Estimates for ideal, clean interfaces

[ML-estimated r2SCAN+rVV10] ruthenium aluminide (100) [Pm-3m]/palladium diarsenide (111) [Pa-3] stack: ideal work of separation (W_sep) = 4.3 J/m^2
[ML-estimated r2SCAN+rVV10] Cmcm Pd3Te2(010) on Pm-3m Ni3Ge(100): ideal work of separation (W_sep) = 3.2 J/m^2
[ML-estimated r2SCAN+rVV10] TaRu(110) [P4/mmm]/beryllium(10-10) [P6_3/mmc] stack: ideal work of separation (W_sep) = 4.47 J/m^2
[ML-estimated r2SCAN+rVV10] LaMg(100) [Pm-3m]/La4Ti3O12(0001) [R-3] stack (remark: this method failed a lab check: work of separation): ideal work of separation (W_sep) = 1.47 J/m^2
[ML-estimated r2SCAN+rVV10] titanium(10-10) [P6_3/mmc]/yttrium monosilicide (010) [Cmcm] stack: ideal work of separation (W_sep) = 2.47 J/m^2
[ML-estimated r2SCAN+rVV10] R-3m CuFeO2(01-12) on Fm-3m GeTe(100): ideal work of separation (W_sep) = 0.6 J/m^2
[ML-estimated r2SCAN+rVV10] SrTl(111) [Pm-3m]/AuSn4(001) [Ccce] stack: ideal work of separation (W_sep) = 1.45 J/m^2
[ML-estimated r2SCAN+rVV10] holmium(0001) [P6_3/mmc]/V3Ge(110) [Pm-3n] stack: ideal work of separation (W_sep) = 3.56 J/m^2
[ML-estimated r2SCAN+rVV10] magnesium oxide (100) [Fm-3m]/Nb2Se9(001) [P-1] stack: ideal work of separation (W_sep) = 0.26 J/m^2
[ML-estimated r2SCAN+rVV10] potassium hexachloroplatinate (100) [Fm-3m]/aluminum fluoride (01-12) [R-3c] stack: ideal work of separation (W_sep) = 0.19 J/m^2
[ML-estimated r2SCAN+rVV10] I4/mmm WSi2(001) on P2/c InNbO4(010) (remark: this method failed a lab check: work of separation): ideal work of separation (W_sep) = 2.07 J/m^2
[ML-estimated r2SCAN+rVV10] Al(001) on Si-ended CoSi(111) (FeSi structure) (remark: this method has passed no lab check, and failed one on pairs that react): separation work = 3.08 J/m^2
[ML-estimated r2SCAN+rVV10] I41/amd YSi2(001) on R-3m MgB9N(0001) (remark: this method failed a lab check: work of separation): ideal work of separation (W_sep) = 2.24 J/m^2
[ML-estimated r2SCAN+rVV10] hafnium disilicide (010) [Cmcm]/tantalum arsenide (001) [I4_1md] stack: ideal work of separation (W_sep) = 4.37 J/m^2
[ML-estimated r2SCAN+rVV10] thulium oxyiodide (001) [P4/nmm]/zinc tin phosphide (110) [I-42d] stack: ideal work of separation (W_sep) = 0.25 J/m^2
[ML-estimated r2SCAN+rVV10] Mo3Te4(10-11) [R-3]/iridium(100) [Fm-3m] stack: ideal work of separation (W_sep) = 2.19 J/m^2